Estimates for ideal, clean interfaces

estimated r²SCAN+rVV10 predicts that Bi(0001) [R-3m] covered by V<sub>3</sub>Ge(111) [Pm-3n] has a work of separation (WoS) of 2 J/m2.

estimated r²SCAN+rVV10 predicts that Ga<sub>4</sub>GeO<sub>8</sub>(001) [C2/m] covered by Ti<sub>2</sub>GaC(0001) [P6<sub>3</sub>/mmc] (remark: this method failed a lab check: work of separation) has a work of separation (WoS) of 4.3 J/m2.

estimated r²SCAN+rVV10 predicts that Pm-3m TmIn3(110) on Immm CsS(011) (remark: this method failed a lab check: work of separation) has a work of separation (WoS) of 0.7 J/m2.

estimated r²SCAN+rVV10 predicts that a LiCoO2(10-14)/AgAuF4(100) junction has a work of separation (WoS) of 1.1 J/m2.

estimated r²SCAN+rVV10 gives P63/mmc Zr(10-11) on P42/mnm TaO2(100) a work of separation (WoS) of 2.7 J/m2.

estimated r²SCAN+rVV10 gives Pm-3m TiRe(110) on P-3m1 BaMg2As2(10-11) (remark: this method failed a lab check: work of separation) a work of separation (WoS) of 1.7 J/m2.

estimated r²SCAN+rVV10 predicts that TiO(20-1) [C2/m] covered by Cr(100) [Im-3m] has a work of separation (WoS) of 3.5 J/m2.

estimated r²SCAN+rVV10 predicts that W(100) [Pm-3n] covered by Ir<sub>3</sub>Si(001) [I4/mcm] has a work of separation (WoS) of 7 J/m2.

estimated r²SCAN+rVV10 predicts that NbP(001) [I4<sub>1</sub>md] covered by LaRu<sub>2</sub>(100) [Fd-3m] has a work of separation (WoS) of 4 J/m2.

estimated r²SCAN+rVV10 gives SrV<sub>2</sub>O<sub>6</sub>(100) [Pnma] covered by Bi<sub>4</sub>Se<sub>3</sub>(0001) [R-3m] (remark: this method failed a lab check: work of separation) a work of separation (WoS) of 0.3 J/m2.

estimated r²SCAN+rVV10 gives F-43m TmNiSb(110) on R-3c LaAlO3(11-20) a work of separation (WoS) of 1.5 J/m2.

estimated r²SCAN+rVV10 predicts that P63/mmc PtSn(10-10) on Pnma GdScO3(100) (remark: this method failed a lab check: work of separation) has a work of separation (WoS) of 1.2 J/m2.